SrP6N12H4 (space group Cmce) was studied in ML-r2SCAN, where its electronic dielectric constant equals 3.73.

Within ML-PBEsol+U, Sr2CdTeO6 (space group C2/m) is found to have an electronic dielectric constant of 4.18.

Sr2NiTeO6 (space group P2_1/c) was studied in ML-r2SCAN+U+rVV10 and HSE06, where its electronic dielectric constant equals 3.78.

CePu3Cu8Cl32 (space group P-4) was studied in ML-r2SCAN+U+rVV10 and HSE06, where its electronic dielectric constant equals 3.71.